According to ML-r2SCAN meta-GGA, CuF7IK in #15 has a Debye temperature of 246 K.
According to ML-r2SCAN meta-GGA, GaSn2Zn in #216 has a Debye temperature of 157 K.